Formula & Symmetry & Case & Functional & Remark & Formation energy with Fermi level at valence band top (charge +1) [eV] \\
\hline
calcium platinum titanium oxide (Ca$_{2}$PtTiO$_{6}$) & P2$_{1}$/c, #14 & antisite platinum on the titanium sublattice, at the allowed chemical potentials that minimize its formation energy & ML-r2SCAN with HSE06 band edges & further charges may be stable & -0.03 \\
CaSiO3 & P21/c & La on Ca's site, in the growth that favours it most & ML-r2SCAN with HSE06 band edges & further charges may be stable & -4.14 \\
ordered Hf$_{0.75}$Ti$_{0.25}$O$_{2}$ & I$\bar{4}$2m, #121 & hydrogen in an interstitial position, at the allowed chemical potentials that minimize its formation energy & ML-r2SCAN with HSE06 band edges & further charges may be stable & -1.88 \\
ZnGaNOF6 & P-42m & interstitial H, in the growth that favours it most & ML-r2SCAN with HSE06 band edges & further charges may be stable & -1.67 \\
vanadium sulfide (VS$_{3}$) & P$\bar{1}$, #2 & nitrogen-on-sulfur substitution, at the allowed chemical potentials that minimize its formation energy & ML-r2SCAN+rVV10 with HSE06 band edges & further charges may be stable & 1.79 \\
SrMgP$_{3}$O$_{2}$N$_{5}$ & P2$_{1}$/c, #14 & carbon-on-nitrogen substitution, at the allowed chemical potentials that minimize its formation energy & ML-r2SCAN with HSE06 band edges & further charges may be stable & 1.70 \\
copper niobium selenide (Cu$_{3}$NbSe$_{4}$) & P$\bar{4}$3m, #215 & hydrogen in an interstitial position, at the allowed chemical potentials that minimize its formation energy & ML-r2SCAN with HSE06 band edges & further charges may be stable & 0.90 \\
SbOF & Pnma & interstitial H, in the growth that favours it most & ML-r2SCAN+rVV10 with HSE06 band edges & further charges may be stable & -0.87 \\
NaErO2 & C2/c & F on O's site, in the growth that favours it most & ML-r2SCAN with HSE06 band edges & further charges may be stable & -3.36 \\
Zn2TeSe & P3m1 & F on Se's site, in the growth that favours it most & ML-r2SCAN+rVV10 with HSE06 band edges & further charges may be stable & 0.67 \\
calcium tin oxide (CaSn$_{2}$O$_{3}$) & Pnma, #62 & platinum-on-tin substitution, at the allowed chemical potentials that minimize its formation energy & ML-r2SCAN with HSE06 band edges & further charges may be stable & 1.96 \\
Sr2GaGeN & P21/m & C on N's site, in the growth that favours it most & ML-r2SCAN with HSE06 band edges & further charges may be stable & 2.73 \\
CH$_{3}$O$_{4}$PZn & R$\bar{3}$, #148 & sulfur-on-phosphorus substitution, at the allowed chemical potentials that minimize its formation energy & ML-r2SCAN with HSE06 band edges & further charges may be stable & -0.49 \\
YOF & P2$_{1}$/c, #14 & manganese-on-yttrium substitution, at the allowed chemical potentials that minimize its formation energy & ML-r2SCAN with HSE06 band edges & further charges may be stable & -0.42 \\
stannite Ag$_{2}$ZnSiS$_{4}$ & - & antisite zinc on the silicon sublattice, at the allowed chemical potentials that minimize its formation energy & ML-r2SCAN with HSE06 band edges & further charges may be stable & 1.82 \\
Cd$_{3}$H$_{4}$S$_{3}$O$_{14}$ & P$\bar{4}$, #81 & native oxygen interstitial, at the allowed chemical potentials that minimize its formation energy & ML-r2SCAN with HSE06 band edges & further charges may be stable & 1.31 \\